Properties predicted by machine learning for materials that may not exist (not calculations).

a Pnma Pd3B (010)/Pnnm CuSe2 (010) stack, coincidence cell 2 was studied in ML-r2SCAN+rVV10 (remark: this method failed a lab check), where its interfacial work of separation equals 1.81 J/m².
a F-43m ScNiSb (110)/I-4 InPS4 (100) stack was studied in ML-r2SCAN+rVV10 (remark: this method failed a lab check), where its interfacial work of separation equals 1.35 J/m².
Within ML-r2SCAN+rVV10, a Pm-3m LuMg (110)/Pm-3m LaAlO3 (100) stack, coincidence cell 3 (remark: this method failed a lab check) is found to have an interfacial work of separation of 2.27 J/m².
a F-43m ZnTe (110)/R-3m NaLuS2 (0001) stack was studied in ML-r2SCAN+rVV10 (remark: this method failed a lab check), where its interfacial work of separation equals 0.22 J/m².
Within ML-r2SCAN+rVV10, a C2/m CuAl (001)/R-3m KLaO2 (0001) stack (remark: this method failed a lab check) is found to have an interfacial work of separation of 0.39 J/m².
Within ML-r2SCAN+rVV10, an I4/mcm Ta5Ge3 (211)/Pm-3m BaZrO3 (100) stack (remark: this method failed a lab check) is found to have an interfacial work of separation of 1.94 J/m².
Within ML-r2SCAN+rVV10, P-3c1 Mg4Nb2O9(0001) on Fm-3m Xe(111) (remark: this method failed a lab check) is found to have an interfacial work of separation of 0.25 J/m².
a Fm-3m Mg2Ge (110)/Pnma GdAlO3 (001) stack was studied in ML-r2SCAN+rVV10 (remark: this method failed a lab check), where its interfacial work of separation equals 1.52 J/m².
Within ML-r2SCAN+rVV10, P63/mmc MoSe2(0001) on P2/c GdTaO4(001) (remark: this method failed a lab check) is found to have an interfacial work of separation of 0.39 J/m².
a F-43m ScNiSb (110)/F-43m InAs (110) stack was studied in ML-r2SCAN+rVV10 (remark: this method failed a lab check), where its interfacial work of separation equals 1.97 J/m².
P63/mmc LaSeF(0001) on P4/mmm TiAl(110) was studied in ML-r2SCAN+rVV10 (remark: this method failed a lab check), where its interfacial work of separation equals 1.24 J/m².
a P6_3mc CuI (10-10)/Pm-3m BaZrO3 (100) stack was studied in ML-r2SCAN+rVV10 (remark: this method failed a lab check), where its interfacial work of separation equals 0.53 J/m².
Within ML-r2SCAN+rVV10, R-3m PdCoO2(01-12) on P6/mmm LaGa2(10-12) (remark: this method failed a lab check) is found to have an interfacial work of separation of 2.46 J/m².
Within ML-r2SCAN+rVV10, Pnnm NiSb2(101) on I4/mmm Na4OI2(001) (remark: this method failed a lab check) is found to have an interfacial work of separation of 0.30 J/m².
Within ML-r2SCAN+rVV10, a Pm-3m NiAl (110)/F-43m NiMnSb (110) stack, coincidence cell 4 (remark: this method failed a lab check) is found to have an interfacial work of separation of 2.81 J/m².
Within ML-r2SCAN+rVV10, P6/mmm YSi2(10-11) on Pnma MoO3(100) (remark: this method failed a lab check) is found to have an interfacial work of separation of 1.37 J/m².